ML estimates for real and hypothetical materials (not first-principles results)

TmIrTe (F-43m), (331) surface; ML-r²SCAN+rVV10; work function 3.68 eV
non-crystalline Ge40As21Se39; ML-r²SCAN+rVV10 (remark: a learned potential made the glass); density 4.74 g/cm³
BaGeN2(101) surface (I-42d), from the bulk band edges; ML-r2SCAN meta-GGA; ionization energy 2.43 eV
Ba7Hf(BO3)6 (R-3); ML-GW (G0W0 from r²SCAN); predicted band gap 7.04 eV
Sn3GeO8(112) surface (I-42m); ML-r2SCAN meta-GGA; surface energy 1.32 J/m2
Hf2ZnAl(110) surface (I41md); ML-r2SCAN meta-GGA; surface energy 1.80 J/m2
PbGe4Si3 (I-42m); ML-r2SCAN meta-GGA; electronic permittivity 18.0
HgSrSe2 (Pna21); ML-r²SCAN+rVV10, quasi-harmonic to first order; mean linear thermal expansion at 300 K by r2SCAN 8.3 10⁻⁶/K
amorphous As26Si17S39Te18; an ML model of a learned potential; density 3.17 g/cm³
Na3ScF6 (P21/c); ML-HSE06 hybrid DFT; electronic permittivity 1.95
CsB3Se5 (P21/c), B on Se's site; ML-HSE06 hybrid DFT (remark: further charges may be stable); transition level above valence band (+1/0) 1.09 eV
ML HfSe2 supported on Ni(100); ML-r²SCAN+rVV10; unrelaxed work of separation 1.34 J/m²
Te in the Cu matrix (T = 900 K); ML-r2SCAN meta-GGA; free energy of segregation to grain boundaries -0.91 eV
Ga(010)/TaN-terminated ε-Fe2N-structured Ta2N(−12−11) interface; ML-r²SCAN+rVV10 (remark: this method failed a lab check); work of separation 2.81 J/m²
Sr (P63/mmc), dilute Ba solute; ML-r2SCAN meta-GGA; heat of solution from its element 0.29 eV
non-crystalline 54.5SiO2–34.6SrO–4.7Al2O3–6.3TiO2 (mol%); ML-r2SCAN meta-GGA (remark: a learned potential made the glass); predicted gap with tail states 3.57 eV